Surrogate-model predictions

Crystal, Theory, Remark, Result
hexagonal Nb2GaC(0001) on a tetragonal Ni2B(110) substrate, surrogate r²SCAN+rVV10, -, work of separation per unit area 5.03 J/m2
cubic LuIr2(111) on a hexagonal Mo2GaC(0001) substrate, surrogate r²SCAN+rVV10, -, work of separation per unit area 5.52 J/m2
Ag(001)–HfC(110) interface, surrogate r²SCAN+rVV10, "this method has passed no lab check, and failed one on pairs that react", interface separation energy 2.45 J/m2
hexagonal Y5Si3(10-10) on a trigonal Ti2O(0001) substrate, surrogate r²SCAN+rVV10, -, work of separation per unit area 3.29 J/m2
cubic Cu(100) on a trigonal Mg3Sb2(0001) substrate, surrogate r²SCAN+rVV10, this method failed a lab check: work of separation, work of separation per unit area 1.61 J/m2
rhombohedral CsICl2(12-32) on a rhombohedral SmSI(0001) substrate, surrogate r²SCAN+rVV10, -, work of separation per unit area 0.14 J/m2
tetragonal CuGaSe2(110) on a cubic AlP(110) substrate, surrogate r²SCAN+rVV10, -, work of separation per unit area 1.71 J/m2
orthorhombic RuB2(100) on a hexagonal LaGa2(10-11) substrate, surrogate r²SCAN+rVV10, -, work of separation per unit area 2.47 J/m2
rhombohedral NaInSe2(10-14) on a cubic LiCl(100) substrate, surrogate r²SCAN+rVV10, -, work of separation per unit area 0.3 J/m2
monoclinic Co2Al9(101) on a tetragonal Cu2CdSiTe4(103) substrate, surrogate r²SCAN+rVV10, this method failed a lab check: work of separation, work of separation per unit area 1.34 J/m2
P4/mmm TaRu(101) on P-4m2 CdZnTe2(001) [zincblende (100)], surrogate r²SCAN+rVV10, this method failed a lab check: work of separation, work of separation per unit area 1.62 J/m2
tetragonal MnPt(101) on a tetragonal V3B2(100) substrate, surrogate r²SCAN+rVV10, -, work of separation per unit area 4.28 J/m2
cubic Ca2Ta2O7(100) on a TiO2(112) [I4_1/amd] substrate, surrogate r²SCAN+rVV10, -, work of separation per unit area 1.37 J/m2
cubic TmTl(100) on a cubic MgIn2S4(100) substrate, surrogate r²SCAN+rVV10, this method failed a lab check: work of separation, work of separation per unit area 3.23 J/m2
hexagonal Ti2GaN(0001) on a rhombohedral Al6Ge5(10-11) substrate, surrogate r²SCAN+rVV10, this method failed a lab check: work of separation, work of separation per unit area 3.8 J/m2
tetragonal Ni2B(211) on an orthorhombic HfSi2(010) substrate, surrogate r²SCAN+rVV10, -, work of separation per unit area 4.14 J/m2
RuAl(110)–B-terminated YB2(0001) interface, surrogate r²SCAN+rVV10, "this method has passed no lab check, and failed one on pairs that react", interface separation energy 5.54 J/m2
I4/mmm TiAl3(112) on I4/mmm Mn2Au(001), surrogate r²SCAN+rVV10, -, work of separation per unit area 3.02 J/m2
cubic CaSe(100) on a tetragonal ZnAl2Te4(100) substrate, surrogate r²SCAN+rVV10, -, work of separation per unit area 0.24 J/m2
Pbca HfO2(011) on Cmc21 Si2N2O(100), surrogate r²SCAN+rVV10, -, work of separation per unit area 3.06 J/m2
tetragonal Ti5Se4(100) on a tetragonal AgYTe2(001) substrate, surrogate r²SCAN+rVV10, this method failed a lab check: work of separation, work of separation per unit area 0.57 J/m2
cubic FeRh(110) on a monoclinic Cu6Sn5(100) substrate, surrogate r²SCAN+rVV10, -, work of separation per unit area 2.53 J/m2
I4/mmm In(101) on I4mm Pb2ZrTiO6(100) [perovskite (110)], surrogate r²SCAN+rVV10, this method failed a lab check: work of separation, work of separation per unit area 0.76 J/m2
P6/mmm NbB2(10-11) on P63/mmc Ru(10-10), surrogate r²SCAN+rVV10, -, work of separation per unit area 4.92 J/m2